# Values estimated by a neural network for real and hypothetical materials (not calculations)

When glassy SnSbSe (atomic ratio Sn:Sb:Se = 11:20:69) is calculated with ML-r2SCAN+rVV10 (remark: a learned potential made the glass), the modulus of elasticity is 19.6 GPa.
When glassy Zr–Sc–O (27.3 at.% Zr, 7.3 at.% Sc and 65.5 at.% O) is calculated with ML-r2SCAN+rVV10 (remark: a learned potential made the glass), the modulus of elasticity is 141 GPa.
We ran ML-r2SCAN+rVV10 on glassy Si–Ti–Al–O (16.3 at.% Si, 13.6 at.% Ti, 4.1 at.% Al and 66 at.% O) (remark: a learned potential made the glass) and found that its modulus of elasticity is 76 GPa.
We ran ML-r2SCAN+rVV10 on amorphous Ge45Zn55 (remark: a learned potential made the glass) and found that its modulus of elasticity is 69 GPa.
We ran ML-r2SCAN+rVV10 on amorphous Sb31Se47Te22 (remark: a learned potential made the glass) and found that its modulus of elasticity is 20.0 GPa.
We ran ML-r2SCAN+rVV10 on glassy Zr–Y–O (21.7 at.% Zr, 13.9 at.% Y and 64.3 at.% O) (remark: a learned potential made the glass) and found that its modulus of elasticity is 131 GPa.
When glassy Si–B–Zr–O–N (30.6 at.% Si, 7.5 at.% B, 1.2 at.% Zr, 32.8 at.% O and 28 at.% N) is calculated with ML-r2SCAN+rVV10 (remark: a learned potential made the glass), the modulus of elasticity is 132 GPa.
When amorphous Ti70N15Ta7W8 is calculated with ML-r2SCAN meta-GGA (remark: a learned potential made the glass; the modulus is about 15% above a fully relaxed glass's), the modulus of elasticity is 134 GPa.
We ran ML-r2SCAN+rVV10 on glassy Hf–Y–Si–O (25.6 at.% Hf, 7.6 at.% Y, 1.4 at.% Si and 65.4 at.% O) (remark: a learned potential made the glass) and found that its modulus of elasticity is 139 GPa.
When glassy Si–Mg–B–O–N (34.1 at.% Si, 3.03 at.% Mg, 0.76 at.% B, 41.62 at.% O and 20.5 at.% N) is calculated with ML-r2SCAN+rVV10 (remark: a learned potential made the glass), the modulus of elasticity is 122 GPa.
When glassy Hf–Al–O–N (35 at.% Hf, 1.5 at.% Al, 46.4 at.% O and 17.2 at.% N) is calculated with ML-r2SCAN+rVV10 (remark: a learned potential made the glass), the modulus of elasticity is 163 GPa.
We ran ML-r2SCAN meta-GGA on amorphous Fe42B41Al17 (remark: a learned potential made the glass; the modulus is about 15% above a fully relaxed glass's) and found that its modulus of elasticity is 209 GPa.